Surrogate-model predictions

formula	symmetry	system	theory	remark	position of the +2/+1 level above the VBM [eV]
o-HfO2	Pca21	complex of In substituting for Hf and a Ta_Hf substitution	ML-HSE06	shallow levels aren't counted	0.33